Estimates, from a fitted model

Columns: ML-estimated lattice constant a [Å]; ML-estimated Hill shear modulus [GPa]; ML-estimated formation energy [eV per atom]; ML-estimated bulk modulus [gigapascals]
ZrNi2Ge2Pt (I4/mmm) 4.408 62 -0.69 164
Rb0.68Cs1.32PdN2 (P-3m1) 6.80 12.0 -0.23 27.5
CoMgCe4 (F-43m) 14.04 16.3 -0.17 38.3
Hf3.3Fe1.7P (P4/mcc) 8.31 80 -0.65 160
EuAl1.25Ga2.75 (I4/mmm) 4.361 33.4 -0.47 57
LiSbNiF6 (P42nm) 5.590 24.8 -2.49 51
Al4RhSmGe2 (P4/mmm) 4.131 54 -0.66 97
LuRbF4 (P32) 6.81 21.8 -3.91 44.4
B4ErIn3O12 (R32) 9.29 59 -2.58 160
Al2AgTe3I (F-43m) 7.04 12.8 -0.54 26.7
MgCoYb4 (F-43m) 13.18 17.3 -0.15 37.2
Ga8Ca19As7 (Fm-3m) 6.61 29.9 -0.85 45.3
Ca6EuCl2F12 (P-6) 8.52 33.6 -4.03 74
CuH4N2 (I41/acd) 9.80 12.7 -0.08 22.4
Co6YbSi4 (P-6m2) 6.49 101 -0.59 191
Gd2Zn6Si3 (P-62m) 7.82 59 -0.44 85